Estimates, from a fitted model

Columns: ML-estimated band gap [electron-volts]; ML-estimated temperature of fusion [K]
Cs2SnBr3Cl3 is 3.52 773
Zn5.6GaSn0.4O8 is 3.05 1856
SmCd2InSe5 is 1.79 1278
W0.97Mo0.03Se2 is 1.57 1630
CoCu2O2 is 1.61 1445
RuTe3 is 0.27 1315
Cs2SnBr0.5Cl5.5 is 4.21 791
Cr4GaO8 is 3.17 2254